# Estimates from a network trained on simulations for known or invented materials (not first-principles results)

Ca3F12Pd2Sn (101) surface in I4/mcm, from the bulk band edges
functional: ML-HSE
E_vac − E_VBM: 6.8 eV

Hf2O5Zn (010) surface in Pca21, from the bulk band edges
functional: ML-r²SCAN
E_vac − E_VBM: 7.2 eV

FeMgMoO4 (011) surface in Imma, from the bulk band edges
functional: ML-r2SCAN+U
E_vac − E_VBM: 3.7 eV

BiInS4Tl2 (113) surface in R-3m, from the bulk band edges
functional: ML-r2SCAN+rVV10
E_vac − E_VBM: 4.8 eV

SrCuCrS3 in P21/m, (001) surface, from the bulk band edges
functional: ML-r2SCAN+rVV10
E_vac − E_VBM: 4.6 eV

As2BaMg2O8 (11-20) surface in R-3, from the bulk band edges
functional: ML-HSE
E_vac − E_VBM: 9.0 eV

Ce2O8SnTi (010) surface in Cmmm, from the bulk band edges
functional: ML-HSE
E_vac − E_VBM: 8.1 eV

AsBiGeO6 (10-11) surface in P312, from the bulk band edges
functional: ML-r²SCAN
E_vac − E_VBM: 6.9 eV

BaGaO7ScZn3 (10-10) surface in P63mc, from the bulk band edges
functional: ML-HSE
E_vac − E_VBM: 6.4 eV

AcCsO3Zn (110) surface in P21/m, from the bulk band edges
functional: ML-HSE
E_vac − E_VBM: 4.3 eV

AsCuGa2Te2 (116) surface in I-4m2, from the bulk band edges
functional: ML-HSE
E_vac − E_VBM: 5.0 eV

orthorhombic potassium cyanide (101) surface in Pmmn, from the bulk band edges
functional: ML-HSE
E_vac − E_VBM: 7.2 eV

Ca3Se12Y2Zr3 (100) surface in P-1, from the bulk band edges
functional: ML-r2SCAN+rVV10
E_vac − E_VBM: 5.3 eV

MgN12Sn2 (121) surface in Imma, from the bulk band edges
functional: ML-HSE
E_vac − E_VBM: 6.8 eV

Ag2CaSe4Sn (101) surface in I-42m, from the bulk band edges
functional: ML-r2SCAN+rVV10
E_vac − E_VBM: 5.3 eV

Ba2CaSe3 (010) surface in P21/m, from the bulk band edges
functional: ML-r2SCAN+rVV10
E_vac − E_VBM: 4.5 eV

C13H10N2O2 (100) surface in P-1, from the bulk band edges
functional: ML-r2SCAN+rVV10
E_vac − E_VBM: 5.4 eV

Ba2O9Sn3 (100) surface in Pnna, from the bulk band edges
functional: ML-HSE
E_vac − E_VBM: 6.3 eV

Sc2Te3 in R-3c, (11-20) surface, from the bulk band edges
functional: ML-r2SCAN+rVV10
E_vac − E_VBM: 5.3 eV

Mn3O9Si2 (40-1) surface in Cm, from the bulk band edges
functional: ML-r2SCAN+U
E_vac − E_VBM: 7.0 eV

La2Sn2O7 in Fd-3m, (110) surface, from the bulk band edges
functional: ML-r²SCAN
E_vac − E_VBM: 5.8 eV

Ag2TaNbO6 in P4/mmm, (102) surface, from the bulk band edges
functional: ML-HSE
E_vac − E_VBM: 7.1 eV

GaMg2N4P (110) surface in Pmn21, from the bulk band edges
functional: ML-HSE
E_vac − E_VBM: 4.9 eV

InNb3O10Sr (100) surface in P21, from the bulk band edges
functional: ML-HSE
E_vac − E_VBM: 8.0 eV

FeO3Sc (10-17) surface in R-3c, from the bulk band edges
functional: ML-r²SCAN
E_vac − E_VBM: 6.4 eV

CaCoOS (170) surface in Cmcm, from the bulk band edges
functional: ML-r²SCAN
E_vac − E_VBM: 4.6 eV

Na5Li10YB2O12 in P21/m, (010) surface, from the bulk band edges
functional: ML-HSE
E_vac − E_VBM: 5.0 eV

YZn2NbN4 in Pmn21, (230) surface, from the bulk band edges
functional: ML-HSE
E_vac − E_VBM: 4.9 eV

Ra4Nb2O9 in P21/c, (021) surface, from the bulk band edges
functional: ML-r²SCAN
E_vac − E_VBM: 4.2 eV

silver(I) iodide (31-3) surface in Cm, from the bulk band edges
functional: ML-HSE
E_vac − E_VBM: 6.3 eV

Al2MgS15Sc6Si3 (221) surface in C2/c, from the bulk band edges
functional: ML-r2SCAN+rVV10
E_vac − E_VBM: 5.0 eV

AuS3Ta (301) surface in Pnma, from the bulk band edges
functional: ML-HSE
E_vac − E_VBM: 6.0 eV